# Properties predicted by machine learning for materials that may not exist

| Compound | Space group | Functional | Result |
|---|---|---|---|
| cubic Cs2AgInI6 | Fm-3m | ML-r2SCAN+rVV10 shifted to the HSE06 gap | index of refraction n for 589 nm light 2.37 |
| tetragonal Sr2CaPd2 | P4/mbm | ML-r2SCAN | position of the lowest plasmon resonance 6.4 eV |
| SrPtSn2 | P21/m | ML-r2SCAN | spectral reflectance R(λ) at 650 nm 45.1 % |
| triclinic CuScSeS | P1 | ML-r2SCAN | ρ 4.60 g/cm3 |